Estimated by a model fitted to DFT

surrogate r2SCAN+rVV10 predicts that tetragonal Pd4S(001) on a cubic CoSi(100) substrate has a work of separation of 3.72 J m⁻².
surrogate r2SCAN+rVV10 predicts that fcc Pt(100) on an orthorhombic Sr3Sn2O7(100) substrate (remark: this method failed a lab check: work of separation) has a work of separation of 1.25 J m⁻².
surrogate r2SCAN+rVV10 gives Pm-3m RuAl(100) on P-4m2 CdZnTe2(001) [zincblende (100)] (remark: this method failed a lab check: work of separation) a work of separation of 2.84 J m⁻².
surrogate r2SCAN+rVV10 gives hexagonal ZnS(0001)A on a tetragonal BaWO4(001) substrate a work of separation of 0.42 J m⁻².
surrogate r2SCAN+rVV10 predicts that cubic TiN(100) on an AlB2-type ThNi2(0001) substrate has a work of separation of 2.59 J m⁻².
surrogate r2SCAN+rVV10 predicts that tetragonal LaOF(101) on a hexagonal Li3P(0001) substrate has a work of separation of 1.27 J m⁻².
surrogate r2SCAN+rVV10 predicts that R-3m NaRhO2(0001) on Fm-3m Ar(111) has a work of separation of 0.2 J m⁻².
surrogate r2SCAN+rVV10 gives rhombohedral PtTe(0001) on an orthorhombic Ru5Si3(100) substrate a work of separation of 2.06 J m⁻².
surrogate r2SCAN+rVV10 predicts that cubic ScPtSb(110) on a tetragonal AgAlSe2(101) substrate has a work of separation of 1.19 J m⁻².
surrogate r2SCAN+rVV10 predicts that cubic ZrOS(110) on a cubic KTaO3(110) substrate has a work of separation of 1.36 J m⁻².
surrogate r2SCAN+rVV10 gives bcc Nb(100) on a cubic Rb2O(111) substrate (remark: this method failed a lab check: work of separation) a work of separation of 0.44 J m⁻².
surrogate r2SCAN+rVV10 gives tetragonal Nb5Si3(100) on an orthorhombic HfSi(210) substrate a work of separation of 3.77 J m⁻².
surrogate r2SCAN+rVV10 gives La(001) on ZrO2(111) (baddeleyite structure) (remark: this method failed a lab check: a work of adhesion's change between two substrates) a work of separation of 1.42 J m⁻².
surrogate r2SCAN+rVV10 gives the Ca(111)–B-terminated YB2(0001) (aluminium diboride type) interface (remark: this method has passed no lab check, and failed one on pairs that react) a work of separation of 3.76 J m⁻².
surrogate r2SCAN+rVV10 gives cubic PdCu3(110) on an orthorhombic LiC(011) substrate (remark: this method failed a lab check: work of separation) a work of separation of 2.06 J m⁻².
surrogate r2SCAN+rVV10 predicts that Fm-3m TiN(100) on I41/amd MoB(001) has a work of separation of 3.78 J m⁻².
surrogate r2SCAN+rVV10 gives monoclinic Ni3Sn4(001) on a sodalite-type Ca4Al6O13(100) substrate (remark: this method failed a lab check: work of separation) a work of separation of 0.58 J m⁻².
surrogate r2SCAN+rVV10 predicts that tetragonal V5Si3(100) on a cubic NaBr(100) substrate (remark: this method failed a lab check: work of separation) has a work of separation of 0.68 J m⁻².
surrogate r2SCAN+rVV10 gives rhombohedral BaSiF6(11-20) on a trigonal Pd3P2S8(0001) substrate a work of separation of 0.12 J m⁻².
surrogate r2SCAN+rVV10 gives P63/mmc Zr(0001) on Im-3m Nb(110) a work of separation of 4.01 J m⁻².
surrogate r2SCAN+rVV10 gives orthorhombic CaZrO3(010) on a cubic PbTiO3(110) substrate a work of separation of 1.74 J m⁻².
surrogate r2SCAN+rVV10 predicts that Cmcm ZrSi(001) on I4/mmm ZrH2(101) has a work of separation of 2.11 J m⁻².
surrogate r2SCAN+rVV10 gives trigonal Pr2O2S(0001) on a cubic AlAs(110) substrate a work of separation of 0.87 J m⁻².
surrogate r2SCAN+rVV10 predicts that hexagonal Nb5N6(10-10) on a cubic Nb3Pt(100) substrate has a work of separation of 4.8 J m⁻².